Estimates, from a fitted model

compound | ML-estimated polycrystalline shear modulus [GPa]
MnVN 112
Br₃Ge 4.85
zinc zirconate (ZnZrO₃) (R3̄c, #167) 78
divanadium nitride (V₂N) 139
CsICl 5.1
Y₀.₁₆La₁.₈₄O₃ 47.4
MoSb₃ 56
Ti₀.₉₆Rh₀.₀₄Ge₀.₉₃ 82
Pd3.8SBr0.2 36.0
Na₂Gd₂Ti₃Se₁₀ 20.6
SrMg(SiO3)2 67
Co₂SrGa₂O₇ 44.0
NbVCr₂Se₈ 26.1
Zr₃AlC (Pm3̄m, #221) 84
P4/mbm SrAl2PdO5 78
SrYbDyAl₂O₇ 100
Pr3WO6Br3 41.8
MnNi₀.₀₅Cu₀.₉₅Sb 34.9
GaZr₃CN (P6₃/mmc, #194) 112
FeTa₂O₄ 78
V₀.₉₂W₀.₀₈ 49.9
CsK3Be2F8 13.0
RbLiMnI4 5.4
Pbcn Mo2O 90
Fe₃TaS₇ 36.8
TiC₀.₃₄N₀.₆₆ 199
HfWFe 87
LuZrRhPb₃ 37.3
GaCu 49.2
Ga₀.₉₄Fe₀.₀₆I₃ 6.1
Si₀.₀₉O₀.₉₁Mo₃ 93
Ti₆FeGeC₄ 123